Surrogate-model predictions

compound	symmetry	case	method	result
cubic diamond (C)	-	pair made of a substitutional S atom and a substitutional Ni atom	estimated HSE06	E_bind (energy cost of separating the pair) for Ni(C) (q = -1) + S(C) (q = 0) -> (Ni(C)-S(C)) (q = -1) 3.84 eV
4H-SiC	P6₃mc, no. 186	pair made of a Cu interstitial and substitutional Mg on the Si site	ML-HSE06	E_bind (energy cost of separating the pair) for Mg(Si) (q = -2) + Cuᵢ (q = +1) -> (Mg(Si)-Cuᵢ) (q = -1) 1.7 eV
orthorhombic NiSi	Pnma, no. 62	vacancy-mediated Al diffusion on the Si sublattice	surrogate r2SCAN	migration barrier 1.67 eV
theta-Al₂O₃	-	pair made of a K interstitial and substitutional S on the O site	ML-estimated HSE06	E_bind (energy cost of separating the pair) for neutral pair from neutral constituents 0.14 eV